Approximate values from a learned model (not first-principles results)

| formula | symmetry | case | theory | remark | result |
|---|---|---|---|---|---|
| ScRh3/O-terminated diamond(100) Schottky junction | - | - | ML-r2SCAN | - | areal energy density of the interface -3.41 J m⁻² |
| amorphous Ge–Sb–Se (20 at.% Ge, 24 at.% Sb and 56 at.% Se) | - | - | ML-HSE06 | a learned potential made the glass | estimated band gap excluding tail states 1.87 eV |
| Zr10Ge7 | P-31m | - | ML-r2SCAN | - | ρ(300 K) 64 μΩ·cm |
| Gd7Zr3O14 | Ama2 | (010)-oriented surface | ML-r2SCAN | - | specific surface energy 1.21 J m⁻² |
| film of cubic TiN(100) on skutterudite IrAs3(100) | - | - | ML-r2SCAN+rVV10 with HSE06 band edges | this method failed a lab check | Φ_Bn 1.17 eV |
| orthorhombic Cu3Ge(001)/tetragonal ZnGeAs2(100) | - | - | ML-r2SCAN+rVV10 | this method failed a lab check | work of separation 1.32 J m⁻² |
| YNb3C3 | P-31m | (2-1-12)-oriented surface | ML-PBEsol | - | vacuum work function 3.46 eV |
| Na2YCdF8 | Pbcn | - | ML-r2SCAN | - | intraband plasma frequency 0.61 eV |
| Cs6C32Te9 | Imm2 | - | ML-r2SCAN | - | shear modulus μ 31.3 GPa |
| TiSi2N4 | Pbca | (100)-oriented surface, from the bulk band edges | ML-HSE06 | - | ionization energy 6.83 eV |
| BiICl4 | C2/c | - | ML-r2SCAN | - | ion-clamped dielectric constant 3.99 |
| Al11Ge2MoW4 | P42/n | - | ML-r2SCAN | - | estimated band gap E_g 0.00 eV |
| single-layer GeS/AuIn2(111) interface | - | - | ML-r2SCAN+rVV10 with HSE06 band edges | this method failed a lab check | Φ_Bn 0.87 eV |
| KTa0.25Nb0.75O3/YLuO3 (substrate: BiInO3(001)) | - | - | an ML model of a dielectric-dependent hybrid + SOC | this method failed a lab check | conduction band lineup (second layer measured from the first layer) 3.50 eV |
| amorphous Ge–Si–Se (36 at.% Ge, 18 at.% Si and 46 at.% Se) | - | - | an ML model of a learned potential | - | mass density 4.05 g/cm3 |
| cubic SrF2(110) with a rhombohedral RbSmO2(10-14) overlayer | - | - | ML-r2SCAN+rVV10 with HSE06 band edges | 4f levels left out | valence band lineup (film measured from the substrate) 3.67 eV |